ML-r²SCAN+rVV10 with HSE06 band edges gives monoclinic ScAl3N4(010) [wurtzite (11-20)] covered by orthorhombic FeSe2(101) a band offset VBM(FeSe2) − VBM(ScAl3N4) of 1.4 eV.

ML-DFT (r2SCAN) gives Nb3Pt on amorphous Al2O3 with 4.5 O/nm² between them (remark: a learned potential made the glass) a rigid work of separation of 2.6 J/m^2.

ML-DFT (r2SCAN) gives TiO2-Nb2O5-SiO2 glass (25.8 mol% Nb2O5 and 20.1 mol% SiO2, balance TiO2) (remark: a learned potential made the glass) a dielectric constant κ (static) of 20.

ML-DFT (r2SCAN) gives the (0 0 1) surface of Hf7InPdC4 [Pmm2] a work function of 4.0 eV.

ML-DFT (r2SCAN) predicts that CaPbLa2Ga2O8 [P-1] has a shear modulus G of 43 GPa.

ML-DFT (r2SCAN) predicts that SrIrGe3 [Cmcm] has a bulk modulus of 96 GPa.

ML-r²SCAN+rVV10 predicts that Ge46Sn16Te38 glass (remark: a learned potential made the glass) has a ΔEf of 0.0 eV per atom.

ML-DFT (r2SCAN) predicts that NbPtGa [F-43m] has an electron effective mass m* of 0.24 mₑ.

ML-DFT (r2SCAN) gives Sr5BiNO3F4 [Cm] an electron effective mass m* of 1.1 mₑ.

ML-DFT (r2SCAN) predicts that LaPtAlGe2 [I4mm] has a plasma frequency ωp of 4.5 eV.

ML-DFT (r2SCAN) predicts that SrMg2Cu2 [P4/mmm] has a plasma frequency ωp of 5.7 eV.

ML-hybrid DFT (HSE06) predicts that NaNiF3 [Pnma] has an estimated energy band gap of 6.2 eV.

ML-DFT (PBEsol) predicts that TiNbV2Ir8 [Pmmn] has a shear modulus G of 166 GPa.

ML-HSE06+SOC predicts that a Zn0.3125Cd0.6875S0.6875Te0.3125/GaAs1−xSbx (x = 0.6875) heterostructure, pseudomorphic on GaAs0.8125Sb0.1875(001) (remark: this method failed a lab check) has a band offset CBM(GaAs0.3125Sb0.6875) − CBM(Zn0.3125Cd0.6875S0.6875Te0.3125) of 0.5 eV.

ML-DFT (r2SCAN) gives Si0.51H0.34C0.15 glass (mass density 1.937 g cm⁻³) (remark: a learned potential made the glass) a dielectric constant κ (static) of 11.

ML-r²SCAN+rVV10 with HSE06 band edges predicts that a tetragonal TaO2(110)/orthorhombic Ba2ZnSb2(010) stack (remark: this method failed a lab check) has an n-SBH of 0.3 eV.